Within ML-r²SCAN with spin–orbit coupling, Ba2Zn2B6S13 [P-1] is found to have a r²SCAN bandgap including SOC of 2.88 eV.